# Properties predicted by machine learning for real and hypothetical materials (not simulated directly)

ML-r²SCAN and HSE06 predicts that CuGd₃PS₇ [P6₃] has a low-frequency dielectric constant of 13.9.
ML-r²SCAN gives AlSi8As [R3m] a low-frequency dielectric constant of 11.4.
ML-r²SCAN and r²SCAN+rVV10 predicts that Au₂PdF₆ [P1̄] has a low-frequency dielectric constant of 7.3.
ML-r²SCAN and r²SCAN+rVV10 predicts that Hg₂AgTl₄AlS₆ [I4̄2m] has a low-frequency dielectric constant of 32.1.
ML-r²SCAN predicts that RbGeSbO5 [Pna21] has a low-frequency dielectric constant of 8.5.
ML-r²SCAN and r²SCAN+rVV10 gives Ca(SCN)₂·2H₂O [Pnma] a low-frequency dielectric constant of 6.01.
ML-r²SCAN gives CaZn2CrN4 [Cmcm] a low-frequency dielectric constant of 22.0.
ML-r²SCAN and r²SCAN+rVV10 predicts that GaGeAsSe [C2/m] has a low-frequency dielectric constant of 10.8.